Machine-learning estimates, not calculations

We ran estimated HSE06 hybrid DFT on Y on Hf's site next to a vacancy of Hf in monoclinic HfO2 [P21/c] and found that its complex binding energy (> 0 is attractive) for Y(Hf)⁻ + Vac(Hf)⁴⁻ -> (Y(Hf)–Vac(Hf))⁵⁻ is -0.62 eV.
When migration of the Sn interstitial in silicon (q = -1) is calculated with surrogate HSE06 hybrid DFT, the migration barrier is 0.78 eV.
We ran estimated HSE06 hybrid DFT on a pair made of Zn-site Ta and Zn-site Na (Ta(Zn)–Na(Zn)) in zinc oxide and found that its complex binding energy (> 0 is attractive) for neutral pair from neutral constituents is 3.24 eV.
When Re on C's site next to Ta on Si's site in 3C-SiC [F-43m] is calculated with ML-estimated HSE06 hybrid DFT, the complex binding energy (> 0 is attractive) for Re(C)³⁺ + Ta(Si)⁺ -> (Re(C)–Ta(Si))⁴⁺ is -1.04 eV.
We ran ML-HSE06 hybrid DFT on a pair made of a C interstitial defect and Al-site B (C(i)–B(Al)) in aluminum nitride and found that its complex binding energy (> 0 is attractive) for B(Al)⁰ + C(i)⁴⁺ -> (B(Al)–C(i))⁴⁺ is 2.31 eV.
When O migration by the interstitial mechanism in GaAs [F-43m] (zinc-blende, charge 0) is calculated with estimated r2SCAN meta-GGA, the migration barrier is 1.94 eV.
When a pair made of a F interstitial defect and O-site Se (F(i)–Se(O)) in hafnon (hafnium silicate) is calculated with surrogate HSE06 hybrid DFT (remark: shallow levels aren't counted), the E(+/2+) - E_VBM is 1.33 eV.
When B migration by the vacancy mechanism in Co [P63/mmc] (hcp, on Co's site, paired with a vacancy of Co) is calculated with ML-r2SCAN meta-GGA, the migration barrier is 0.76 eV.
We ran ML-estimated HSE06 hybrid DFT on Mg on Hf's site next to Si on Zr's site in HfZrO4 [Pc] (an ordered alloy) and found that its complex binding energy (> 0 is attractive) for Mg(Hf)²⁻ + Si(Zr)²⁻ -> (Mg(Hf)–Si(Zr))⁴⁻ is -0.2 eV.
We ran ML-estimated HSE06 hybrid DFT on a pair made of a N self-interstitial and Ga-site W (N(i)–W(Ga)) in gallium nitride and found that its complex binding energy (> 0 is attractive) for W(Ga)²⁺ + N(i)⁺ -> (W(Ga)–N(i))³⁺ is -0.06 eV.
We ran ML-estimated HSE06 hybrid DFT on a pair made of a Cu interstitial defect and Mo-site Al (Cu(i)–Al(Mo)) in 2H-molybdenum disulfide and found that its complex binding energy (> 0 is attractive) for neutral pair from neutral constituents is 1.94 eV.
We ran estimated HSE06 hybrid DFT on a pair made of Cu-site Nb and Cu-site Nb (Nb(Cu)–Nb(Cu)) in cuprite (cuprous oxide) (remark: shallow levels aren't counted) and found that its E(+/2+) - E_VBM is 1.17 eV.
We ran surrogate HSE06 hybrid DFT on a pair made of Se-site Cl and Se-site As (Cl(Se)–As(Se)) in 2H-tungsten diselenide and found that its complex binding energy (> 0 is attractive) for As(Se)⁻ + Cl(Se)⁺ -> (As(Se)–Cl(Se))⁰ is 0.51 eV.
When a pair made of Al-site Nb and Al-site Ca (Nb(Al)–Ca(Al)) in sapphire (alumina) is calculated with ML-predicted HSE06 hybrid DFT, the complex binding energy (> 0 is attractive) for neutral pair from neutral constituents is 4.72 eV.
We ran ML-HSE06 hybrid DFT on a pair made of an Al vacancy defect and Al-site La (Vac(Al)–La(Al)) in aluminum arsenide and found that its complex binding energy (> 0 is attractive) for La(Al)⁰ + Vac(Al)²⁻ -> (La(Al)–Vac(Al))²⁻ is 0.57 eV.
We ran estimated HSE06 hybrid DFT on a pair made of Se-site P and Zn-site C (P(Se)–C(Zn)) in zinc selenide and found that its complex binding energy (> 0 is attractive) for C(Zn)⁰ + P(Se)⁻ -> (C(Zn)–P(Se))⁻ is 0.86 eV.
We ran ML-r2SCAN meta-GGA on migration of the S interstitial in α-quartz germanium dioxide [P3121] (q = -2) and found that its migration barrier is 0.53 eV.
When a pair made of an O vacancy defect and Y-site C (Vac(O)–C(Y)) in C-type yttrium oxide is calculated with surrogate HSE06 hybrid DFT, the complex binding energy (> 0 is attractive) for C(Y)⁺ + Vac(O)⁰ -> (C(Y)–Vac(O))⁺ is 1.46 eV.
When a pair made of a vanadium interstitial defect and a monovacancy in germanium is calculated with surrogate HSE06 hybrid DFT (remark: shallow levels aren't counted), the E(2−/−) - E_VBM is 0.66 eV.
When vacancy-assisted diffusion of substitutional Nb on B sites in zincblende boron arsenide [F-43m] (q = -1) is calculated with surrogate r2SCAN meta-GGA, the migration barrier is 3.85 eV.
We ran ML-predicted HSE06 hybrid DFT on a pair made of La-site Al and La-site Ag (Al(La)–Ag(La)) in A-lanthanum oxide and found that its complex binding energy (> 0 is attractive) for Ag(La)⁰ + Al(La)⁰ -> (Ag(La)–Al(La))⁰ is 0.49 eV.
When a pair made of a Si self-interstitial and N-site S (Si(i)–S(N)) in beta-silicon nitride is calculated with surrogate HSE06 hybrid DFT, the complex binding energy (> 0 is attractive) for S(N)⁺ + Si(i)⁰ -> (S(N)–Si(i))⁺ is 0.8 eV.
When a pair made of a Fe interstitial defect and a F interstitial defect (Fe(i)–F(i)) in cadmium telluride is calculated with ML-HSE06 hybrid DFT, the complex binding energy (> 0 is attractive) for F(i)⁻ + Fe(i)²⁺ -> (F(i)–Fe(i))⁺ is 0.83 eV.
We ran estimated HSE06 hybrid DFT on Mg on Ga's site next to interstitial F in InGaZnO4 [P2/m] (an ordered alloy) and found that its complex binding energy (> 0 is attractive) for Fermi level in the middle of the gap is -0.01 eV.